ML estimates for known or invented materials (not simulated directly)

3C-SiC(100)–Ir interface | ML-r²SCAN | interface energy 1.08 J m-2
Sr-Mg-Ag-Al compound Sr2MgAg3Al4 [P-4m2] | ML-r²SCAN | E_f -0.23 eV per atom
FePO3 [R3m] | ML-PBE0 | ε_∞ 3.23
NiZrSiO5 [C2/c] | ML-r²SCAN | m_h 3.7 m0
SrZr0.5Sn0.5O3/BaTiO3 on a (001) LaInO3 substrate | an ML model of a dielectric-dependent hybrid with spin–orbit coupling (remark: this method failed a lab check) | conduction-band edge of BaTiO3 above that of SrZr0.5Sn0.5O3 -2.59 eV
rhodium(III) oxide [Pbcn], V_Rh | ML-r2SCAN with HSE06 band edges (remark: further charges may be stable) | transition level ε(-/0) measured from the VBM 1.19 eV
LaY2ScAs4 (lanthanum yttrium scandium arsenide) [P2/m], (001) slab | ML-r2SCAN+rVV10 | E_vac − E_F 3.47 eV
KI(110) on FeGa3(001) | ML-r2SCAN+rVV10 with HSE06 band edges | valence-band edge of KI above that of FeGa3 -2.33 eV
EuGeRuO6 [P-4m2] | ML-r2SCAN, quasi-harmonic to first order | α_V/3 at 300 K (r2SCAN) 4.8 10⁻⁶/K
Zr(10-11) contact to RbNdS2(10-14) | ML-r2SCAN+rVV10 with HSE06 band edges (remark: this method failed a lab check; 4f levels left out) | φ_Bn 0.27 eV
Ba5Sc3F19 (barium scandium fluoride) [Pm] | ML-r²SCAN | E_f -3.92 eV per atom
Cd4Ni5Sn2As11 (cadmium nickel tin arsenide) [C2/c] | ML-r²SCAN | predicted bandgap energy 0.00 eV
Ag2CrAlSe4 [I-4] | ML-r2SCAN+rVV10 (remark: without LO-TO splitting) | highest optical phonon frequency at Γ 354 cm-1
Hg2ZnTeSe2 [P-62m] | ML-r2SCAN+rVV10 (remark: without LO-TO splitting) | highest optical phonon frequency at Γ 205 cm-1
a-Ta0.54Si0.46O2.27 | an ML model of a learned potential | specific mass 4.68 g cm⁻³
Mn2Ni9Al [P4/mmm] | ML-r²SCAN | predicted bandgap energy 0.00 eV
B6O(10-11) on tetragonal PbTiO3(100) | ML-r2SCAN+rVV10 with HSE06 band edges | valence-band edge of B6O above that of PbTiO3 1.20 eV
ScSbSe3 [Pnma], Mn_Sc | an ML model of the study of a defect (r2SCAN, against HSE06's band edges, with one trapped carrier's self-interaction removed) (remark: further charges may be stable) | defect formation energy (DFE) with E_F at the center of the band gap, under defect-favoring growth conditions 0.02 eV
C14H19NO5S [P2_1] | ML-r2SCAN+rVV10, without spin-orbit coupling, over all directions | m_e* 6.8 m0
Ba5HfMo2O11 (barium hafnium molybdenum oxide) [I4/mmm] | ML-r2SCAN+U | m_e* 1.08 m0
CaCdS2 (calcium cadmium sulfide) [R-3m] | ML-r2SCAN+rVV10 | shear modulus μ 36.6 GPa
NaW2O5(AsO4) [P2_12_12_1] | ML-r²SCAN | shear modulus μ 42.7 GPa
Na0.5Ag0.5NbO3/Ba0.5Sr0.5Zr0.5Ge0.5O3 on a (001) K0.5Na0.5Ta0.75Nb0.25O3 substrate | an ML model of a dielectric-dependent hybrid with spin–orbit coupling (remark: this method failed a lab check) | conduction-band edge of Ba0.5Sr0.5Zr0.5Ge0.5O3 above that of Na0.5Ag0.5NbO3 2.99 eV
interface between Ta3Ni and amorphous ZrO2 | ML-r²SCAN (remark: a learned potential made the glass) | rigid work of separation 3.59 J m-2